Estimated by a model fitted to DFT

Q: What does surrogate r2SCAN+rVV10 give for Pm-3m ZrRh3(100) on Fm-3m LiBr(110) (remark: this method failed a lab check: work of separation)?
A: The work per unit area to separate the interface into two free surfaces is 0.96 J/m2.

Q: What does surrogate r2SCAN+rVV10 give for rhombohedral RbLaO2 (0001) deposited on orthorhombic GeS (100)?
A: The work per unit area to separate the interface into two free surfaces is 0.21 J/m2.

Task: estimate the surrogate r2SCAN+rVV10 result for hexagonal SrAg5 (0001) deposited on hexagonal WC (11-20).
Answer: work per unit area to separate the interface into two free surfaces 2.83 J/m2

Q: What does surrogate r2SCAN+rVV10 give for NaCl-type NdSb (100) deposited on trigonal HfS2 (0001) (remark: this method failed a lab check: work of separation)?
A: The work per unit area to separate the interface into two free surfaces is 0.57 J/m2.

Task: estimate the surrogate r2SCAN+rVV10 result for Ba (110) on IrO2 (110) (remark: this method has passed no lab check, and failed one on pairs that react).
Answer: reversible work per unit area to separate the interface into two free surfaces 3.47 J/m2

Q: What does surrogate r2SCAN+rVV10 give for cubic SrTl (100) deposited on TiSi2 (111) [Fddd]?
A: The work per unit area to separate the interface into two free surfaces is 1.68 J/m2.

Q: What does surrogate r2SCAN+rVV10 give for hexagonal PtSn (10-11) deposited on cubic HfRu (111)?
A: The work per unit area to separate the interface into two free surfaces is 3.79 J/m2.

Q: What does surrogate r2SCAN+rVV10 give for cubic LaMg2 (100) deposited on B1 NaI (110) (remark: this method failed a lab check: work of separation)?
A: The work per unit area to separate the interface into two free surfaces is 0.52 J/m2.

Task: estimate the surrogate r2SCAN+rVV10 result for rhombohedral SrSn2As2 (0001) deposited on β-MoTe2 (001).
Answer: work per unit area to separate the interface into two free surfaces 0.34 J/m2

Task: estimate the surrogate r2SCAN+rVV10 result for P6/mmm ThNi2(10-10) on Pbcn W2C(010).
Answer: work per unit area to separate the interface into two free surfaces 5.19 J/m2

Q: What does surrogate r2SCAN+rVV10 give for cementite-type Cr3C (011) deposited on trigonal TiSe2 (0001)?
A: The work per unit area to separate the interface into two free surfaces is 2.16 J/m2.

Task: estimate the surrogate r2SCAN+rVV10 result for fcc Ac (111) deposited on hexagonal ScTe (10-10).
Answer: work per unit area to separate the interface into two free surfaces 1.06 J/m2